Surrogate-model predictions

## bixbyite In2O3, Ga on the In site paired with a Sb atom occupying an In site
surrogate HSE06 results
association energy for Ga_In(0) + Sb_In(+2) → Ga_In–Sb_In(+2): 0.07 eV

## c-Si, first-neighbour pair formed by a single Ca atom replacing Si and substitutional Se on the Si site
ML-predicted HSE06 results
binding energy (positive if they attract) (Fermi level at the conduction band's bottom): 1.86 eV

## C-type Y2O3, B substituting for Y next to the B_Y substitutional defect
ML-predicted HSE06 results
binding energy, neutral complex from neutral partners: 0.73 eV

## 4H-SiC, S on Si's site next to Te on Si's site
estimated HSE06 results
remark: shallow levels aren't counted
transition level above valence band (+3/+2): 0.85 eV